* In2SiGeSe3 in C2, at 300 K: ML-r²SCAN+rVV10 κ_lat 4.4 W m-1 K-1
* Hf4LaO24Sc3Ta4 in P4/n, tetragonal, T = 300 K: ML-r2SCAN κ_lat 2.09 W m-1 K-1
* Se4TeZr in P2/m, monoclinic, T = 300 K: ML-r²SCAN+rVV10 κ_lat 3.28 W m-1 K-1
* AgAsRb2 in Cmcm, orthorhombic, T = 300 K: ML-r²SCAN+rVV10 κ_lat 1.02 W m-1 K-1
* Ag2Se2SnTe2Zn in C2, monoclinic, T = 300 K: ML-r²SCAN+rVV10 κ_lat 0.68 W m-1 K-1
* K3CuH4 in I23, at 300 K: ML-r2SCAN κ_lat 1.29 W m-1 K-1
* Ce2MnNa4Se8Zn in P-1, triclinic, T = 300 K: ML-r²SCAN+rVV10 κ_lat 1.03 W m-1 K-1
* CsGaHfO4 in R3m, rhombohedral, T = 300 K: ML-r2SCAN κ_lat 3.11 W m-1 K-1
* Co2HgSnTe4 in I-42m, tetragonal, T = 300 K: ML-r2SCAN κ_lat 1.62 W m-1 K-1
* BrGaO6Se2 in Pnma, orthorhombic, T = 300 K: ML-r2SCAN κ_lat 2.14 W m-1 K-1
* Mg39O40Pb in Fmmm, orthorhombic, T = 300 K: ML-r2SCAN κ_lat 11.0 W m-1 K-1
* As2MnO8V in P2_1/m, monoclinic, T = 300 K: ML-r2SCAN κ_lat 4.7 W m-1 K-1
* Li6MgBr8 in Fm-3m, at 300 K: ML-r²SCAN+rVV10 κ_lat 1.28 W m-1 K-1
* Li2MnNa6O6 in P6_3cm, hexagonal, T = 300 K: ML-r²SCAN+U κ_lat 2.78 W m-1 K-1
* Na2Ca3Si3O10 in C2/c, at 300 K: ML-r2SCAN κ_lat 3.7 W m-1 K-1
* AuBiO3 in P2_1/c, monoclinic, T = 300 K: ML-r2SCAN κ_lat 2.23 W m-1 K-1